Task: estimate the ML-DFT (r2SCAN) result for MgV4Ru5 (space group P4/mmm).
Answer: lowest plasmon 11.1 eV

Q: What does ML-DFT (r2SCAN) give for Hf3GaB4 (space group Pmmm)?
A: The lowest plasmon is 21.0 eV.

Q: What does ML-DFT (r2SCAN) give for PRh (space group C2/m)?
A: The lowest plasmon is 21.8 eV.

Q: What does ML-DFT (r2SCAN) give for Ca4Mg10Nb2Au (space group I4/mmm)?
A: The lowest plasmon is 11.0 eV.

Q: What does ML-DFT (r2SCAN) give for RuCoC2 (space group Amm2)?
A: The lowest plasmon is 13.0 eV.

Task: estimate the ML-DFT (r2SCAN) result for YLaPt (space group Pnma).
Answer: lowest plasmon 11.9 eV

Q: What does ML-DFT (r2SCAN) give for Hf3Ru3GeSi2 (space group P-62m)?
A: The lowest plasmon is 20.9 eV.

Task: estimate the ML-DFT (r2SCAN) result for Ti2RhGa3 (space group P6_3/mmc).
Answer: lowest plasmon 16.6 eV

Task: estimate the ML-DFT (r2SCAN) result for CsAg4Sn3 (space group P4/mmm).
Answer: lowest plasmon 9.5 eV

Task: estimate the ML-DFT (r2SCAN) result for La3Pd4Al4 (space group Immm).
Answer: lowest plasmon 12.7 eV

Q: What does ML-DFT (r2SCAN) give for La4CoGeBi (space group Cmm2)?
A: The lowest plasmon is 11.8 eV.

Q: What does ML-DFT (r2SCAN) give for TiRhPdAg (space group Pmmm)?
A: The lowest plasmon is 10.2 eV.